Predictions of a model fitted to DFT (not first-principles results)

a-Al₀.₅₃Zr₀.₄₇O₀.₆₉N₀.₆₉ was studied in ML-r2SCAN+rVV10 (remark: a learned potential made the glass), where its formation energy equals -2.40 eV/atom.
Within ML-r2SCAN meta-GGA, Rh₃NbSi₂C₂ [P3m1] is found to have a bulk modulus of 235 GPa.
a-TiO₂-SiO₂-HfO₂-La₂O₃ (31.7 mol% SiO₂, 14.8 mol% HfO₂ and 5.8 mol% La₂O₃, balance TiO₂) was studied in ML-r2SCAN+rVV10 (remark: a learned potential made the glass), where its formation energy equals -3.32 eV/atom.
Within ML-HSE06 hybrid DFT, Li₂Ra₂TeSe₅ [C2/m] is found to have a predicted band gap of 1.33 eV.
The (100) surface of ZnCd2Te3 [Fdd2] (from the bulk band edges) was studied in ML-HSE06 hybrid DFT, where its ionization potential equals 5.68 eV.
Fr₂HCl [R3̄m] was studied in ML-r2SCAN+rVV10, where its hole mass equals 5.3 m_e.
Within ML-r2SCAN meta-GGA, Li₂GaPS₄ [I4̄2m] is found to have a hole mass of 1.04 m_e.
Within ML-r2SCAN meta-GGA, HfTi₃Ir₃Pt₆Au₉ [Pnma] is found to have a plasma frequency of 2.87 eV.
The (224̄3) surface plane of MgZn₃Sn [P6₂22] was studied in ML-r2SCAN meta-GGA, where its surface energy equals 0.61 J/m².
Within ML-r2SCAN with HSE06 band edges, the fluorine self-interstitial in HgGeF₆ [P4₂/m] (remark: further charges may be stable) is found to have a transition level above valence band (+1/0) of 1.21 eV.
Within ML-r2SCAN+rVV10, Ba₂Bi₂Sb [I4̄3d] is found to have an energy of formation of -0.91 eV per atom.
A dilute Cu dopant in titanium (Ti) [P6₃/mmc] was studied in ML-r2SCAN meta-GGA, where its heat of solution from its element equals 0.38 eV.
Within ML-HSE06 + SOC, the AlAs₁₋ₓSbₓ (x = 0.3125)–AlAs₁₋ₓSbₓ (x = 0.6875) heterointerface, (001) orientation, at the in-plane lattice constant of GaAs (remark: this method failed a lab check) is found to have a hole barrier from the first layer into the second of -0.43 eV.
Within an ML model of the study of a defect (r2SCAN+rVV10, against HSE06's band edges, with one trapped carrier's self-interaction removed), a substitutional iron impurity at the aluminum site in Co₂Al₄O₉ [P3̄] (remark: further charges may be stable) is found to have a defect's formation energy in mid-gap, under the growth that favours it of 0.69 eV.
The (101̄0) surface plane of Ni₂SrO₃ [P3̄m1] (from the bulk band edges) was studied in ML-HSE06 hybrid DFT, where its ionization potential equals 5.26 eV.
NiGa on Ge(110) was studied in ML-r2SCAN with HSE06 band edges (remark: this method failed a lab check), where its electron barrier equals 0.55 eV.
Siᵢ migration in Ti₅Si₂P [I4/mcm] (path: the easiest) was studied in ML-r2SCAN on a learned potential's paths, where its migration barrier equals 1.30 eV.
Ni3Sb on In2AsP(110) was studied in ML-r2SCAN meta-GGA, where its interface energy equals 0.54 J/m².
Within ML-r2SCAN+rVV10 with HSE06 band edges, a barium vacancy defect in BaSr₂Ge₆N₆ [Cm] (remark: further charges may be stable) is found to have a transition level above valence band (0/-1) of 0.15 eV.
Within ML-HSE06 hybrid DFT, SrZnTaN₃ [Cc] is found to have a static permittivity of 12.3.
Ni₈BSi₂ [R3m] was studied in ML-r2SCAN meta-GGA, where its energy of formation equals -0.35 eV per atom.
Within ML-r2SCAN meta-GGA, FeSb₂Pt₃Au₃₀ [R3m] is found to have a shear modulus of 18.3 GPa.
amorphous In59Sn25W16 oxide was studied in ML-r2SCAN with HSE06's shift (remark: a learned potential made the glass; this method failed a lab check), where its predicted Tauc gap equals 3.09 eV.
Pb₂STiO₆ [R3m] was studied in ML-HSE06 hybrid DFT, where its static permittivity equals 42.7.